Calculated results with some random noise added

## monoclinic hafnia in P21/c, No. 14, Nb–N complex (Nb_Hf–N_O)
approximate HSE06 hybrid DFT results
remark: the host may rearrange around N_O–Nb_Hf(+4); the host may rearrange around N_O(+3)
pairing energy (N_O^{•••} + Nb_Hf^{•} → (N_O–Nb_Hf)^{••••}, > 0 is attractive): -0.42 eV